Calculated results with some random noise added

When F at an O site paired with a Zr_Hf substitution in m-HfO2 is calculated with approximate HSE06, the binding energy (positive if they attract) (F_O(0) + Zr_Hf(-1) → F_O–Zr_Hf(-1)) is 0.39 eV.
When the nearest-neighbour pair of an interstitial H atom and a vacant Hf site in hafnon, HfSiO4 is calculated with approximate HSE06 (remark: v_Hf(-4) may not be converged), the energy lowering upon pairing, v_Hf(-4) + H_i(+1) → v_Hf–H_i(-3) is 3.47 eV.
We ran approximate HSE06 on one Sb atom in place of a host Si atom with an extra Cl atom between lattice sites as its nearest neighbour in silicon (remark: Sb_Si–Cl_i(+2) is lower with its parts further apart) and found that its charge-conserving binding energy for Sb_Si(+1) + Cl_i(+1) → Sb_Si–Cl_i(+2) is -0.38 eV.
We ran approximate HSE06 on an interstitial H atom as a nearest neighbour of the Al vacancy in zinc-blende AlAs (remark: v_Al–H_i can rearrange into a lower defect; v_Al can rearrange into a lower defect) and found that its binding energy (positive if they attract) (v_Al(-1) + H_i(-1) → v_Al–H_i(-2)) is 2.66 eV.
When a nearest-neighbor pair of Y replacing a Ti atom and F at an O site in anatase TiO2 is calculated with approximate HSE06, the binding energy with the Fermi level at mid-gap is 0.76 eV.
We ran approximate HSE06 on the Ta_Hf-V_Zr complex in HfZrO4 (Pc) (an ordered alloy) (remark: Ta_Hf–v_Zr(+1) can rearrange into a lower defect; the host may rearrange around Ta_Hf–v_Zr(+1); Ta_Hf–v_Zr can rearrange into a lower defect; v_Zr(0) can rearrange into a lower defect; the host may rearrange around v_Zr(0); v_Zr can rearrange into a lower defect) and found that its binding energy (positive if they attract) (Ta_Hf(+1) + v_Zr(0) → Ta_Hf–v_Zr(+1)) is 0.1 eV.
We ran approximate HSE06 on the N-on-Se substitution adjacent to the In_Zn substitutional defect in zinc-blende ZnSe and found that its binding energy in the neutral charge state is 2.07 eV.
When a vacancy left by a missing N atom directly beside a vacancy left by a missing B atom in BN (F-43m) is calculated with approximate HSE06 (remark: v_N can rearrange into a lower defect), the association energy for v_B(-1) + v_N(+1) → v_B–v_N(0) is 2.75 eV.
We ran approximate HSE06 on the nearest-neighbour configuration of Zr substituting for Si and N substituting for O in alpha-quartz SiO2 and found that its pair binding energy (N_O(-1) + Zr_Si(0) → N_O–Zr_Si(-1)) is -0.09 eV.
We ran approximate HSE06 on lithium in place of one zinc atom next to a missing zinc atom in wurtzite ZnO (remark: a level of Li_Zn(0) may be missing; Li_Zn probably holds its hole too weakly here) and found that its E_B (neutral) is 0.99 eV.
When the Te-on-As substitution directly beside a vacant Ga site in ZB GaAs is calculated with approximate HSE06 (remark: v_Ga can rearrange into a lower defect), the binding energy (positive if they attract) (between neutral defects) is 1.88 eV.
When the nearest-neighbour pair of the C-on-N substitution and Ti substituting for Si in β-Si3N4 is calculated with approximate HSE06, the binding energy with the Fermi level at the conduction band's bottom is -1.32 eV.
When Ge on Al's site next to Ti on Al's site in α-Al2O3 is calculated with approximate HSE06, the binding energy associated with Ge_Al(-1) + Ti_Al(0) → Ge_Al–Ti_Al(-1) is 0.03 eV.
We ran approximate HSE06 on the Be_B-H_i complex in cubic BAs and found that its binding energy associated with Be_B(-1) + H_i(+1) → Be_B–H_i(0) is 1.02 eV.
We ran approximate HSE06 on the nearest-neighbour configuration of C substituting for O and an interstitial H atom in bixbyite In2O3 (remark: the host may rearrange around C_O–H_i(+3)) and found that its stabilization energy of the pair in C_O(+2) + H_i(+1) → C_O–H_i(+3) is -0.03 eV.
We ran approximate HSE06 on boron on the silicon site paired with oxygen in place of one carbon atom in 3C-SiC and found that its binding energy of the neutral pair is 4.44 eV.